Estimated by a model fitted to DFT

Q: What does ML-r2SCAN+rVV10 give for a P6$_2$22 NbSi$_2$(0001)/Fm$\bar{3}$m Ar(111) junction (remark: this method failed a lab check: work of separation)?
A: The work of separation is 0.21 J/m².

Q: What does ML-r2SCAN+rVV10 give for a P6$_3$/mmc Zr$_2$InN(0001)/I4/mmm Y$_2$BiO$_2$(101) junction?
A: The work of separation is 2.41 J/m².